# Values estimated by a neural network for real and hypothetical materials (not simulated directly)

Formula  Symmetry  System  Theory  Remark  Result
TlTaO4  P3c1  -  ML-r2SCAN  -  electron effective mass m* 0.50 m0
LaBiTe$_3$  P2$_1$/c, no. 14  -  ML-r²SCAN+rVV10  -  effective mass of a hole (m*$_h$) 0.69 m0
VGaAl14  P2/m  (001) surface  ML-RPBE  -  ΔE_O (RPBE) -1.14 eV
ErPt$_3$ on ZnSe (110)  -  -  ML-r²SCAN with HSE06 band edges  this method failed a lab check; 4f levels left out  n-type barrier height 0.91 eV
manganese (Mn)  Pm-3n, no. 223  Sr at infinite dilution  ML-r2SCAN  -  solution energy relative to the elemental solute 3.42 eV
amorphous yttrium-germanium-arsenic (29 at.% Y, 43 at.% Ge and 28 at.% As)  -  -  ML-r²SCAN+rVV10  a learned potential made the glass  formation energy E$_f$ -0.57 eV atom⁻¹
CsGaTe$_2$  R-3m, no. 166  -  ML-r²SCAN+rVV10  -  enthalpy of formation -0.72 eV atom⁻¹
junction between In$_x$Ga$_{1-x}$As (x = 0.375) and GaAs$_{1-x}$Sb$_x$ (x = 0.4375) (substrate: InAs(001))  -  -  ML-HSE06 + SOC  this method failed a lab check  CBO (second layer − the first layer) 0.33 eV
CdIn$_2$Si$_{10}$N$_{16}$  I-42m, no. 121  at 300 K  ML-r2SCAN  -  κ$_L$ (isotopically pure) 27.2 W m-1 K-1
V$_5$Ru$_6$Au  P-6m2, no. 187  -  ML-r2SCAN  -  enthalpy of formation -0.21 eV atom⁻¹
Ti$_4$P$_3$ on AlGaAs$_2$ (110)  -  -  ML-r2SCAN  -  specific interface energy γ$_i$ 1.06 J m-2
W$_3$Sb$_2$O$_{12}$  R32, no. 155  at 300 K  ML-r²SCAN+U  -  κ$_L$ (isotopically pure) 0.93 W m-1 K-1